# Values estimated by a neural network (not first-principles results)

We ran ML-r2SCAN+rVV10 on P63/mmc Ti2AlN(0001) on R3m CsGeI3(11-20) (remark: this method failed a lab check) and found that its ideal work of separation (W_sep) is 2.04 J/m^2.

We ran ML-r2SCAN+rVV10 on a Fm-3m Al(111)/P63/mmc GaS(0001) junction (remark: this method failed a lab check) and found that its ideal work of separation (W_sep) is 0.29 J/m^2.

When P2/c InNbO4(010) on I-42d ZnSiAs2(110) is calculated with ML-r2SCAN+rVV10 (remark: this method failed a lab check), the ideal work of separation (W_sep) is 1.10 J/m^2.

We ran ML-r2SCAN+rVV10 on an I4/mmm SnF4(001)/Fd-3m Si(100) junction (remark: this method failed a lab check) and found that its ideal work of separation (W_sep) is 1.42 J/m^2.

We ran ML-r2SCAN+rVV10 on Fm-3m Na2S(111) on P63/mmc Nb2AlC(0001) (remark: this method failed a lab check) and found that its ideal work of separation (W_sep) is 1.17 J/m^2.

We ran ML-r2SCAN+rVV10 on Pnnm RuP2(010) on P63mc AlN(10-10) (remark: this method failed a lab check) and found that its ideal work of separation (W_sep) is 1.79 J/m^2.

When a P42/mnm MgTa2O6(100)/I-42m Ag2BaGeS4(001) junction is calculated with ML-r2SCAN+rVV10 (remark: this method failed a lab check), the ideal work of separation (W_sep) is 0.54 J/m^2.

We ran ML-r2SCAN+rVV10 on a P63/mmc WS2(0001)/P213 RuSi(100) junction (remark: this method failed a lab check) and found that its ideal work of separation (W_sep) is 0.88 J/m^2.

We ran ML-r2SCAN+rVV10 on Fm-3m Rh2P(111) on P42/nmc HfO2(101) (remark: this method failed a lab check) and found that its ideal work of separation (W_sep) is 1.17 J/m^2.

We ran ML-r2SCAN+rVV10 on Im-3m Mo(110) on P4/mmm NbRu(101) (remark: this method failed a lab check) and found that its ideal work of separation (W_sep) is 5.31 J/m^2.

We ran ML-r2SCAN+rVV10 on a P63/mmc CuS(0001)/P-3m1 ZrS2(0001) junction (remark: this method failed a lab check) and found that its ideal work of separation (W_sep) is 0.77 J/m^2.

We ran ML-r2SCAN+rVV10 on a P-3m1 MgCl2(0001)/Pnnm InS(010) junction (remark: this method failed a lab check) and found that its ideal work of separation (W_sep) is 0.14 J/m^2.

We ran ML-r2SCAN+rVV10 on a P63mc BeO(11-20)/Fm-3m SrTe(100) junction (remark: this method failed a lab check) and found that its ideal work of separation (W_sep) is 0.40 J/m^2.

When a P63mc GaN(11-20)/P42/m La2Pd2O5(100) junction is calculated with ML-r2SCAN+rVV10 (remark: this method failed a lab check), the ideal work of separation (W_sep) is 1.45 J/m^2.

We ran ML-r2SCAN+rVV10 on a Pm-3n Nb3Ge(111)/R-3 BaSnF6(11-20) junction (remark: this method failed a lab check) and found that its ideal work of separation (W_sep) is 2.03 J/m^2.

We ran ML-r2SCAN+rVV10 on a Pm-3m TmIn3(100)/C2/c Li3TaO4(001) junction (remark: this method failed a lab check) and found that its ideal work of separation (W_sep) is 1.19 J/m^2.

When Fm-3m TaC(100) on Pn-3m Cu2O(111) is calculated with ML-r2SCAN+rVV10 (remark: this method failed a lab check), the ideal work of separation (W_sep) is 1.95 J/m^2.

We ran ML-r2SCAN+rVV10 on a Fm-3m BaSe(100)/Cmc21 K2S3(110) junction (remark: this method failed a lab check) and found that its ideal work of separation (W_sep) is 0.33 J/m^2.

When a P63/mmc Hf(0001)/F-43m BAs(110) junction is calculated with ML-r2SCAN+rVV10 (remark: this method failed a lab check), the ideal work of separation (W_sep) is 3.34 J/m^2.

When a Fm-3m SrCl2(110)/R-3c LaAlO3(10-14) junction is calculated with ML-r2SCAN+rVV10 (remark: this method failed a lab check), the ideal work of separation (W_sep) is 0.81 J/m^2.

When a Cmc21 WP2(111)/P63/mmc Sm(0001) junction is calculated with ML-r2SCAN+rVV10 (remark: this method failed a lab check), the ideal work of separation (W_sep) is 3.45 J/m^2.

We ran ML-r2SCAN+rVV10 on a Pnma LaYO3(001)/P-3m1 La2O3(0001) junction, lattice match 2 (remark: this method failed a lab check) and found that its ideal work of separation (W_sep) is 1.87 J/m^2.

We ran ML-r2SCAN+rVV10 on a C2/m Pt3Si(10-1)/F-43m LiAlSi(110) junction (remark: this method failed a lab check) and found that its ideal work of separation (W_sep) is 2.82 J/m^2.

When Fm-3m NaF(100) on F-43m GaP(111)B is calculated with ML-r2SCAN+rVV10 (remark: this method failed a lab check), the ideal work of separation (W_sep) is 0.49 J/m^2.

When I4/m Hf5Te4(110) on F-43m SiC(110) is calculated with ML-r2SCAN+rVV10 (remark: this method failed a lab check), the ideal work of separation (W_sep) is 1.68 J/m^2.

When Pm-3m Cu3Au(111) on Fm-3m PaN(100) is calculated with ML-r2SCAN+rVV10 (remark: this method failed a lab check), the ideal work of separation (W_sep) is 2.44 J/m^2.

We ran ML-r2SCAN+rVV10 on P63/mmc Be(0001) on C2/c Nb2O5(111) (remark: this method failed a lab check) and found that its ideal work of separation (W_sep) is 1.18 J/m^2.

We ran ML-r2SCAN+rVV10 on a P4/mmm FeNi(101)/P6/mmm NbB2(0001) junction, lattice match 3 (remark: this method failed a lab check) and found that its ideal work of separation (W_sep) is 5.01 J/m^2.

When a Pm-3m BaMoO3(111)/P63mc BeO(0001)A junction is calculated with ML-r2SCAN+rVV10 (remark: this method failed a lab check), the ideal work of separation (W_sep) is 2.57 J/m^2.

When Fm-3m Ir(111) on R-3m Bi2Se3(0001) is calculated with ML-r2SCAN+rVV10 (remark: this method failed a lab check), the ideal work of separation (W_sep) is 1.28 J/m^2.

When Im-3m Na(100) on P4/mmm BaNb4O6(001) is calculated with ML-r2SCAN+rVV10 (remark: this method failed a lab check), the ideal work of separation (W_sep) is 1.01 J/m^2.

When a P-43m Cu3TaSe4(110)/Pnma Sb2Se3(100) junction is calculated with ML-r2SCAN+rVV10 (remark: this method failed a lab check), the ideal work of separation (W_sep) is 0.45 J/m^2.